{"formula": "tetragonal CoSn2(101)/fcc Cu(100) junction, lattice match 4", "xc": "ML-r²SCAN+rVV10", "contact potential [eV]": -0.18}